GaAsSb (Sb fraction 0.4375)/In0.125Ga0.875As0.625P0.375 heterojunction (substrate: InP(001)); ML-HSE06 + SOC (remark: this method failed a lab check); conduction-band offset (second layer minus the first layer): -0.09 eV
film of cubic NdCd(110) on rhombohedral Ga3PO7(11-20); ML-r2SCAN+rVV10 with HSE06 band edges (remark: this method failed a lab check; 4f levels left out); Schottky barrier height for electrons: 0.89 eV